Within ML-r2SCAN+U+rVV10, FrNiI3 in No. 194 is found to have an energy separation to the next valence band of the same spin of 0.005 eV.